Surrogate-model predictions

{"compound": "Pm-3n Nb3Te(110) on Fm-3m Rb2S(110)", "method": "estimated r2SCAN+rVV10", "remark": "this method failed a lab check: work of separation", "ideal work of separation (W_sep) [J m-2]": 1.32}
{"compound": "Ru(0001) (P63/mmc)/YGa2(11-20) (P6/mmm)", "method": "estimated r2SCAN+rVV10", "ideal work of separation (W_sep) [J m-2]": 3.62}
{"compound": "P4/mmm CoPt(100) on I4/mmm VNi3(001)", "method": "estimated r2SCAN+rVV10", "ideal work of separation (W_sep) [J m-2]": 4.96}
{"compound": "Co(111) (Fm-3m)/Sn(100) (I41/amd)", "method": "estimated r2SCAN+rVV10", "ideal work of separation (W_sep) [J m-2]": 2.74}